Rough figures, taken from calculations and perturbed at random.

We report the approximate HSE06+SOC change in electron barrier height (ΔΦ_B,n) for the B-doped a-Ti0.50(Si,Ge)0.50/Si0.5Ge0.5 interface (sample 16, dopant on Si site 3 in layer 1, coordination 2 Ti + 1 Ge + 2 Si) as about 0.1 eV.
Approximate DFT-r2SCAN puts the segregation energy E_seg from the Si0.25Ge0.75 interior for the Ge/Si0.25Ge0.75(001) heterojunction with an interfacial Ge or Si atom replaced by In (1.59×10¹⁴ cm⁻²) (remark: the alloy is an ordered stand-in) at -0.15 eV.
Note on the Mg-Ti pair (Mg_{Al}–Ti_{Al}) in alpha-Al2O3: pairing energy (Mg_{Al}[−] + Ti_{Al}[+] → (Mg_{Al}–Ti_{Al})[0], positive if bound) with approximate DFT-r2SCAN is 0.57 eV.
The approximate DFT-HSE06 number for the metastable (+/0) thermodynamic transition level below the conduction band edge of the In-In pair (In_{Cd}–In_{Cd}) in zinc-blende CdTe (No. 216) is about -0.15 eV.
Estimated interface separation energy for Tl2BeF4(001) on a Sr2ZnN2(001) substrate (approximate r²SCAN+rVV10): 0.73 J/m^2.
We report the approximate DFT-HSE06 pairing energy (Hf_{In}[+] + v_{Ga}[0] + h⁺ → (Hf_{In}–v_{Ga})[2+], positive if bound) for Hf on In's site next to a vacancy of Ga in InGaZnO4 (P2/m, an ordered alloy) (remark: Hf_In–v_Ga(+2) can rearrange into a lower defect; the host may rearrange around Hf_In–v_Ga(+2); Hf_In–v_Ga can rearrange into a lower defect; the host may rearrange around v_Ga(0); v_Ga can rearrange into a lower defect) as about 0.58 eV.
As for F as an interstitial at the interface of In0.25Ga0.75N on GaN(0001) (0.95×10¹⁴ per cm²), the segregation energy E_seg from the GaN interior with approximate DFT-r2SCAN comes out at about -0.62 eV.
Next is the Ga-N pair (Ga_{Sn}–N_{O}) in tetragonal rutile SnO2, where approximate DFT-HSE06 puts the metastable (+/0) thermodynamic transition level below the conduction band edge at 1.17 eV.
This section concerns the Be-Mn pair (Be_{Ga}–Mn_{Ga}) in wurtzite GaN, whose (−/2−) thermodynamic transition level above the valence band edge in approximate DFT-r2SCAN is about 1.61 eV.
Based on approximate r²SCAN+rVV10 with HSE06 band edges, the electron Schottky barrier for the monolayer MoSe2/Bi(0001) interface (remark: this method failed a lab check: a barrier's change between two contacts, against spectra) is estimated at about 0.50 eV.
Going by approximate dielectric-dependent hybrid+SOC, the conduction band offset (second layer relative to the first layer) for K0.5Na0.5Ta0.5Nb0.5O3/K0.5Na0.5NbO3 on K0.5Na0.5Ta0.5Nb0.5O3(001) (remark: this method failed a lab check: barrier for electrons) should be -0.3 eV.
In the approximate DFT-r2SCAN description of I in W at 700 K, the E_seg,min is -3.17 eV.
System: the InOF(011)/Na2HgO2(001) heterojunction; functional: approximate r²SCAN+rVV10 with HSE06 band edges; conduction band offset (film relative to the substrate): about -0.72 eV.
The approximate DFT-HSE06 energy at the top of the highest solute-atom jump for diffusion of Ti-site Y via Ti vacancies in TiO2 (No. 136, rutile, -5 charge state) (remark: The guest and the vacancy have formal charges of one sign, so they may repel, and be kept together only by the definition) is 1.76 eV.
Checked the approximate DFT-r2SCAN 3D migration energy barrier E_m for Sc migration by the vacancy mechanism in CdTe (F-43m, zinc-blende, on Cd's site, paired with a vacancy of Cd, charge -1) and got 0.9 eV.
In this work, the impurity segregation energy from the bulk for Sb for Ge in the film (site 20, with 7 Ti, 1 Ge and 1 Si as neighbours) at a contact of amorphous Ti0.50(Si,Ge)0.50 on Si0.5Ge0.5, wide sample 6 at the approximate HSE06+SOC level is -0.68 eV.
If you need the electron Schottky barrier for TiZn3 in contact with ZnO(10-10) (remark: this method failed its lab check), approximate r²SCAN with HSE06 band edges gives about -0.45 eV.
